Estimates, from a fitted model

For each compound: ML-estimated E_g [electronvolts]; ML-estimated highest zone-center phonon frequency [meV]; ML-estimated Debye temperature [K]; ML-estimated atomic volume Ω [Å³ per atom]; ML-estimated thermal conductivity [W/(m K)]
terbium(III) telluride | 0.76 19.9 203 30.9 1.06
Bi1 Cr2 Cs1 O5 | 1.7 87.3 333 14.62 1.67
Cd1 Ge2 Sb4 Zn1 | 0.40 29.0 231 29.3 3.51
As1 Na1 Se4 Sn1 (Pnnm) | 1.7 34.4 168 27.7 0.71
Dy3GaMo3WSe14 | 0.76 39.1 241 22.7 1.31
RbAsPbS4 | 2.0 53.3 163 27.8 0.74
Ag6 As3 Ca3 K3 Sb2 | 0.74 27.5 208 25.6 0.96
Sn0.8973In0.0997Se | 0.74 20.9 192 27.2 0.66
DyTe2O9 | 3.3 109 402 12.90 3.04
CdSe0.77O0.23 | 1.6 46.1 182 24.9 2.81
RbHgBr3(Li2O)2 | 3.5 79.8 196 20.0 0.86
N2 O9 Sr3 Te1 | 3.3 144 337 13.50 1.11
As1 Ba1 Cs1 O4 (Pnma) | 5.3 106 253 18.83 1.37
Zn0.05In0.95As0.95S0.05 | 0.61 32.4 240 27.5 7.2
Be3Ge6B2O18 | 6.0 155 571 11.32 5.4
LaDy3Se6 | 1.5 26.8 233 25.9 1.06
Ti0.4Sr0.6C | 1.1 139 364 17.58 9.1
Ag1 As1 Si1 Te1 | 1.4 51.2 197 24.9 1.15
Cu0.48Zn0.52Cr2S4 | 1.4 50.2 366 17.48 3.41
Cs0.17Tl0.83Rb0.84Cl3 | 2.7 36.8 131 31.8 0.51
Ba3 O12 P3 Y1 | 7.1 135 389 14.87 1.83
Cs3Er0.2Tm0.8P2O8 | 6.9 136 290 17.73 1.15
Bi3 Na1 Se5 | 0.41 19.8 171 27.8 0.68
Ga7Te9.9S0.1 | 1.1 34.4 192 30.9 1.60
Sr0.95CuPb0.05S2O8 | 3.1 158 386 12.53 2.28
Sr0.58Mn0.42SnN2 | 1.3 85.0 390 14.55 6.1
Sn0.1Ca0.9Se | 3.0 27.1 297 26.0 2.27
In0.24Ga0.76N | 2.5 87.4 548 12.33 33.8
Ti0.8Zr0.2NiW0.028O3 | 2.5 93.5 588 10.20 3.30
K2 Mn1 O4 Rb1 | 2.1 99.5 256 18.54 1.32
Ag1 K1 Se4 Tm2 | 1.9 24.2 209 25.8 1.25
LiTaW0.4S0.6O6 | 3.8 148 366 12.57 2.19